# Learned estimates of DFT results for known or invented materials

compound & symmetry & case & method & remark & result \\
\hline
(118)-oriented intermetallic V$_{7}$Os surface & I4/mmm, No. 139 & - & an ML model of the study of adsorption in HSE06 (starting from r2SCAN's structures) & - & DFT-HSE06 adsorption energy of atomic hydrogen -1.19 eV \\
manganese aluminate & P4$_{1}$22, No. 91 & - & ML-r2SCAN+U & without LO-TO splitting & maximum zone-center phonon frequency (no LO-TO splitting) 784 1/cm \\
barium niobium oxide (Ba$_{4}$Nb$_{4}$O$_{11}$) & Cmmm, No. 65 & neutral O vacancy defect, oxygen-rich environment & ML-r2SCAN & - & formation enthalpy 6.33 eV \\
intermetallic Ta$_{8}$MnGa$_{3}$Fe$_{3}$ & P4, No. 75 & - & ML-r2SCAN & - & predicted VBM–CBM gap 0.00 eV \\
chromium tungsten oxide (CrWO$_{6}$) & P-1, No. 2 & - & ML-r2SCAN & - & hole eff. mass 3.21 mₑ \\
cesium actinium bismuth selenide (Cs$_{3}$AcBi$_{2}$Se$_{6}$) & C2/m, No. 12 & Bi_Cs + Cs_Bi antisite pair, charge: 0 & ML-r2SCAN+rVV10 & - & total energy change on exchanging the positions of two nearby atoms 1.87 eV \\
a-B$_{0.59}$H$_{0.21}$C$_{0.12}$Si$_{0.08}$ (ρ = 2.004 g/cm³) & - & - & ML-r2SCAN+rVV10 & a learned potential made the glass & Young's modulus 176 GPa \\
amorphous La$_{2}$O$_{3}$/Lu$_{2}$O$_{3}$-doped HfO$_{2}$ (11.6 mol% La$_{2}$O$_{3}$ and 10.4 mol% Lu$_{2}$O$_{3}$) & - & - & ML-r2SCAN+rVV10 & a learned potential made the glass & ρ 8.73 g/cm^3 \\
intermetallic Mn$_{5}$Pt$_{6}$Cu & Immm, No. 71 & - & ML-r2SCAN & - & predicted VBM–CBM gap 0.00 eV \\
InAs/GaAs$_{1-x}$Sb$_{x}$ (x = 0.8125) heterostructure on InAs$_{0.375}$P$_{0.625}$(001) & - & - & ML-HSE06 + spin-orbit coupling & this method failed a lab check & valence band discontinuity ΔE$_{v}$ (positive if higher in the first layer) -0.50 eV \\
C$_{13}$H$_{15}$V$_{3}$O$_{2}$ & P-1, No. 2 & - & ML-r2SCAN+rVV10 & - & hole eff. mass 18.0 mₑ \\
B$_{2}$I$_{4}$BrN$_{3}$ & P2$_{1}$/c, No. 14 & - & ML-r2SCAN+rVV10 & - & K$_{0}$ 12.2 GPa \\
potassium scandium telluride (K$_{3}$ScTe$_{3}$) & C2/m, No. 12 & - & ML-r2SCAN+rVV10 & - & average electron effective mass 3.6 mₑ \\
In$_{11}$Li$_{5}$P$_{6}$SiSe$_{9}$S$_{3}$ & P1, No. 1 & - & ML-r2SCAN+rVV10 & - & elastic shear modulus 18.6 GPa \\
intermetallic Zr$_{5}$ScZn$_{4}$ & C2/m, No. 12 & Sc vacancy migration, path: the easiest & ML-r2SCAN on a learned potential's paths & - & migration energy ΔE$_{m}$ 1.07 eV \\
a-Ta$_{0.88}$Ti$_{0.07}$Ga$_{0.05}$O$_{2.415}$ & - & - & ML-r2SCAN+rVV10 & a learned potential made the glass & E$_{form}$ -3.00 eV atom⁻¹ \\